Estimates for ideal, clean interfaces

surrogate r2SCAN+rVV10 run on Fd-3m Si(110) on Pn-3m Ag2O(110) finished: interfacial work of separation = 3.71 J m⁻²
surrogate r2SCAN+rVV10 run on Ta₅Ge₃(110)/HfSe₃(001) stack (remark: this method failed a lab check: work of separation) finished: interfacial work of separation = 1.86 J m⁻²
surrogate r2SCAN+rVV10 run on TiN(100)/hexagonal Co(10-10) stack finished: interfacial work of separation = 2.62 J m⁻²
surrogate r2SCAN+rVV10 run on I-4 Ni3P(100) on Imma BaAg2(011) finished: interfacial work of separation = 1.95 J m⁻²
surrogate r2SCAN+rVV10 run on La(111) on LiTaO3(10−10) (lithium niobate structure) (remark: this method failed a lab check: a work of adhesion's change between two substrates) finished: interfacial work of separation = 1.68 J m⁻²
surrogate r2SCAN+rVV10 run on Mo₂N(101)/HfSiS(001) stack finished: interfacial work of separation = 1.99 J m⁻²
surrogate r2SCAN+rVV10 run on Co₂Si(100)/Pt(110) stack finished: interfacial work of separation = 4.38 J m⁻²
surrogate r2SCAN+rVV10 run on PdSi(111)/Dy(0001) stack finished: interfacial work of separation = 3.35 J m⁻²